Estimated by a model fitted to DFT

Within ML-estimated HSE06, the F_O-Li_Hf complex in monoclinic HfO2 is found to have an energy gain upon F_O(+1) + Li_Hf(+1) → F_O–Li_Hf(+2) of 0.2 eV.